Output of a DFT surrogate for materials that may not exist:

Task: estimate the ML-r2SCAN result for MnCo4SiSe2 [I4/mcm, #140].
Answer: imaginary dielectric function ε2 (interband only) at 0.75 eV 19.0

Q: What does ML-r2SCAN give for BaPdAuP [I4cm, #108]?
A: The imaginary dielectric function ε2 (interband only) at 0.75 eV is 13.9.

Task: estimate the ML-r2SCAN result for Ba5In6 [P-6m2, #187].
Answer: imaginary dielectric function ε2 (interband only) at 0.75 eV 32.3

Q: What does ML-r2SCAN give for TiFeRhPd [P21, #4]?
A: The imaginary dielectric function ε2 (interband only) at 0.75 eV is 33.0.

Task: estimate the ML-r2SCAN result for SrPt11Ni [C2/m].
Answer: imaginary dielectric function ε2 (interband only) at 0.75 eV 83

Task: estimate the ML-r2SCAN result for ordered CoSi0.5Sn0.5Ni [Cmc21, #36].
Answer: imaginary dielectric function ε2 (interband only) at 0.75 eV 46.0

Task: estimate the ML-r2SCAN result for ZrTa5B6 [Immm, #71].
Answer: imaginary dielectric function ε2 (interband only) at 0.75 eV 30.9

Q: What does ML-r2SCAN give for Sr2Rh2Ag [Immm, #71]?
A: The imaginary dielectric function ε2 (interband only) at 0.75 eV is 21.8.

Task: estimate the ML-r2SCAN result for CeZn2TiGe [I4mm].
Answer: imaginary dielectric function ε2 (interband only) at 0.75 eV 37.4

Q: What does ML-r2SCAN give for BaMg2Au2Ge2 [Pmmn]?
A: The imaginary dielectric function ε2 (interband only) at 0.75 eV is 22.8.

Task: estimate the ML-r2SCAN result for Ga4Rh3Zn [P4/mmm, #123].
Answer: imaginary dielectric function ε2 (interband only) at 0.75 eV 44.6

Q: What does ML-r2SCAN give for La2Ga5GeIr2Ru [P63/mmc, #194]?
A: The imaginary dielectric function ε2 (interband only) at 0.75 eV is 41.4.

Q: What does ML-r2SCAN give for SrAu2Zn9 [I41/amd, #141]?
A: The imaginary dielectric function ε2 (interband only) at 0.75 eV is 70.

Task: estimate the ML-r2SCAN result for NbPdO3 [Fd-3m, #227].
Answer: imaginary dielectric function ε2 (interband only) at 0.75 eV 7.2

Task: estimate the ML-r2SCAN result for TaPt9Sb2 [P4/mmm, #123].
Answer: imaginary dielectric function ε2 (interband only) at 0.75 eV 31.3

Task: estimate the ML-r2SCAN result for CaPt2Au [R-3m, #166].
Answer: imaginary dielectric function ε2 (interband only) at 0.75 eV 45.8

Task: estimate the ML-r2SCAN+rVV10 result for PdGe4S5 [I4/m, #87].
Answer: imaginary dielectric function ε2 (interband only) at 0.75 eV 23.1

Task: estimate the ML-r2SCAN result for La6SiZn2 [P-62m, #189].
Answer: imaginary dielectric function ε2 (interband only) at 0.75 eV 67

Task: estimate the ML-r2SCAN result for Dy3Mg4Ga4 [Immm, #71].
Answer: imaginary dielectric function ε2 (interband only) at 0.75 eV 31.9

Task: estimate the ML-r2SCAN result for Ac4Mo3Rh [Pmmm].
Answer: imaginary dielectric function ε2 (interband only) at 0.75 eV 44.9

Task: estimate the ML-r2SCAN result for TiNbZnSn [Pmmm, #47].
Answer: imaginary dielectric function ε2 (interband only) at 0.75 eV 36.5

Task: estimate the ML-r2SCAN result for Nd2Sc3Te7 [C2/m, #12].
Answer: imaginary dielectric function ε2 (interband only) at 0.75 eV 4.66

Q: What does ML-r2SCAN give for BaRh2V3 [Cmcm, #63]?
A: The imaginary dielectric function ε2 (interband only) at 0.75 eV is 40.8.

Task: estimate the ML-r2SCAN result for Be3Ni2Pt4 [P4/mmm].
Answer: imaginary dielectric function ε2 (interband only) at 0.75 eV 49.0

Task: estimate the ML-r2SCAN result for Ag3AlGa2 [P1].
Answer: imaginary dielectric function ε2 (interband only) at 0.75 eV 74

Q: What does ML-r2SCAN give for CaSrAgRh [F-43m]?
A: The imaginary dielectric function ε2 (interband only) at 0.75 eV is 51.1.

Task: estimate the ML-r2SCAN result for BaPd2SbB [I4/mmm, #139].
Answer: imaginary dielectric function ε2 (interband only) at 0.75 eV 21.1

Task: estimate the ML-r2SCAN result for ordered ScTiMo3.5W0.5 [P-4m2, #115].
Answer: imaginary dielectric function ε2 (interband only) at 0.75 eV 72

Task: estimate the ML-r2SCAN+rVV10 result for CaPtC [P4/nmm].
Answer: imaginary dielectric function ε2 (interband only) at 0.75 eV 14.0

Task: estimate the ML-r2SCAN result for Zr2FeTe [Pmm2, #25].
Answer: imaginary dielectric function ε2 (interband only) at 0.75 eV 33.0

Q: What does ML-r2SCAN give for Zn6NiHf [P4/mmm]?
A: The imaginary dielectric function ε2 (interband only) at 0.75 eV is 46.7.

Task: estimate the ML-r2SCAN result for Mg2Zn2Al [P4/mbm].
Answer: imaginary dielectric function ε2 (interband only) at 0.75 eV 57